Surrogate-model predictions for materials that may not exist (not calculations):

When ordered GdGa$_{0.125}$Al$_{0.875}$O$_3$ (P2/c) is calculated with ML-r2SCAN meta-GGA (remark: without LO-TO splitting), the highest phonon wavenumber at q = 0 (without LO–TO splitting) is 775 1/cm.
We ran ML-r2SCAN meta-GGA on TbBiSe3 (R3m) (remark: without LO-TO splitting) and found that its highest phonon wavenumber at q = 0 (without LO–TO splitting) is 188 1/cm.
When LiGaBr$_4$ (P2$_1$/c) is calculated with ML-r2SCAN+rVV10 (remark: without LO-TO splitting), the highest phonon wavenumber at q = 0 (without LO–TO splitting) is 320 1/cm.
When Li$_6$Mn$_9$O$_{20}$ (P-1) is calculated with ML-r2SCAN+U (remark: without LO-TO splitting), the highest phonon wavenumber at q = 0 (without LO–TO splitting) is 709 1/cm.
When ZnSO$_3$ (Pnma) is calculated with ML-r2SCAN meta-GGA (remark: without LO-TO splitting), the highest phonon wavenumber at q = 0 (without LO–TO splitting) is 1006 1/cm.
When HgGa$_4$P$_4$Se (Pnma) is calculated with ML-r2SCAN+rVV10 (remark: without LO-TO splitting), the highest phonon wavenumber at q = 0 (without LO–TO splitting) is 393 1/cm.
When Mg5O2(SbO4)2 (Fmmm) is calculated with ML-r2SCAN+U (remark: without LO-TO splitting), the highest phonon wavenumber at q = 0 (without LO–TO splitting) is 791 1/cm.
We ran ML-r2SCAN+rVV10 on La$_2$Te$_2$CN$_2$ (Pa-3) (remark: without LO-TO splitting) and found that its highest phonon wavenumber at q = 0 (without LO–TO splitting) is 1980 1/cm.